{"formula": "TaAg3Te4", "sg": "No. 121", "case": "neutral Ta-site vacancy, Ta-rich limit", "xc": "ML-r2SCAN+rVV10", "ΔEf [eV]": 3.2}
{"formula": "CrSI", "sg": "C2/m", "xc": "ML-r2SCAN+rVV10", "K0 [GPa]": 33}
{"formula": "Sb26Te68Se6 glass", "xc": "ML-r2SCAN+D3", "remark": "a learned potential made the glass", "predicted bandgap without tail states [eV]": 0.9}
{"formula": "TiK2Si3O9", "sg": "No. 136", "xc": "ML-r²SCAN", "shear modulus [GPa]": 52}
{"formula": "La2Pt2Pd3", "sg": "P21", "xc": "ML-r²SCAN", "shear modulus [GPa]": 33}
{"formula": "NiTa2Se6", "sg": "No. 12", "xc": "ML-r2SCAN+rVV10", "predicted band gap [eV]": 0.0}
{"formula": "Hf0.55Zr0.25Si0.2O1.797N0.135 glass", "xc": "ML-r2SCAN+rVV10", "remark": "a learned potential made the glass", "E_form [eV/atom]": -3.4}
{"formula": "2L-Mn(OH)2", "xc": "ML-r2SCAN+rVV10", "remark": "this method failed a lab check", "work of separation [J m⁻²]": 0.57}
{"formula": "Cu5Rb7O2", "sg": "No. 71", "xc": "ML-HSE", "electronic dielectric constant": 3.8}
{"formula": "P63/mmc Cr2AlC(0001) on R-3 CaPdF6(11-20)", "xc": "ML-r2SCAN+rVV10 with HSE06 band edges", "remark": "this method failed a lab check", "electron injection barrier [eV]": 0.9}
{"formula": "H-terminated diamond(111) contacted by MgCu2", "xc": "ML-r2SCAN with HSE06 band edges", "remark": "this method failed a lab check", "electron injection barrier [eV]": 4.3}
{"formula": "Ag2ZnSnTe2Se2", "sg": "C2", "case": "(100) surface", "xc": "ML-r²SCAN", "E_vac − E_VBM [eV]": 5.1}